Approximate values from a learned model for materials that may not exist (not calculations).

Calculations on NaCuO (P4/nmm) with ML-hybrid DFT (HSE06) yield an electronic contribution to the dielectric constant of 3.6.
Calculations on Ca2CuAlO3Se (P4/nmm) with ML-DFT (r2SCAN) yield an E_form of -2.6 eV per atom.
Calculations on H2TmWO4(PO4) (Ibca) with ML-hybrid DFT (HSE06) (remark: 4f levels left out) yield a predicted bandgap energy of 6.0 eV.
Calculations on Pb4Si3TiO12 (I4mm) with ML-DFT (r2SCAN) yield an optical dielectric constant calculated with r2SCAN of 4.4.
With ML-DFT (r2SCAN), we obtain for CeHo3S6 (P21/m) a shear modulus G of 38 GPa.
With ML-hybrid DFT (HSE06), we obtain for orthorhombic cesium aluminum hydride an electronic contribution to the dielectric constant of 2.5.
With ML-DFT (r2SCAN), we obtain for a-Ca44Ti32Hf14Ni10 (remark: a learned potential made the glass) an energy of formation ΔEf of 0.2 eV per atom.
Calculations on Ag2SiS3(001)/CaIn2P2(0001) with ML-r2SCAN+rVV10 (remark: this method failed a lab check) yield a work of separation W_sep of 1.1 J/m2.
Calculations on the (100) facet of CaZnBr4 (P21/c) with ML-DFT (r2SCAN) yield an ionization potential (IP) of 7.5 eV.
Calculations on Sc-site Mg in CuScCr4S8 (R-3) (at the allowed chemical potentials that minimize its formation energy) with ML-r2SCAN+rVV10 with HSE06 band edges (remark: further charges may be stable) yield a formation energy with the Fermi level at midgap of 0.2 eV.
Calculations on the (001) facet of CeCuB9 (C2/m) with ML-RPBE yield an E_ads(H) from RPBE of -0.7 eV.
With ML-DFT (r2SCAN), we obtain for TiRe on ZnO(000-1) a specific interface energy γi of -1.7 J/m2.